Q: What does ML-r2SCAN+rVV10 with HSE06 band edges give for the monolayer antimonene/Ta (110) interface (remark: this method failed a lab check)?
A: The Schottky barrier to the conduction band is 0.8 eV.

Task: estimate the ML-r²SCAN result for a neutral Pt vacancy in As2PtZn in No. 4 (Pt-rich growth conditions).
Answer: formation energy E_f 2.2 eV